| crystal | symmetry | functional | result |
|---|---|---|---|
| Mn2P2S5 | C2/m, No. 12 | ML-r²SCAN+rVV10 | atomic volume 20.3 A^3/atom |
| Cs2ThI6 | Fm-3m, No. 225 | ML-r²SCAN + SOC | spin-splitting parameter α of the valence band 0.0000 eV Å |